formula, space group, theory, result
stannite copper cadmium germanium sulfide, -, ML-r2SCAN, universal anisotropy factor AU 0.91
Ti5Al2InPd10Rh4, C2/m, ML-r2SCAN, "abs. cross section per particle volume (small sphere in water, 700–1350 nm) 3.74 μm²/μm³"